Yes — the room-temperature ML-estimated static relative permittivity of SrCdB₁.₈₄Sc₀.₁₆O₅ is 10.8.